Estimates for ideal, clean interfaces

compound, theory, remark, work of separation W_sep [J m-2]
ScB2(11-20) on Ta3N5(110), surrogate r²SCAN+rVV10, this method failed a lab check: work of separation, 3.76
Tb(0001) on YRh2(100), surrogate r²SCAN+rVV10, -, 3.71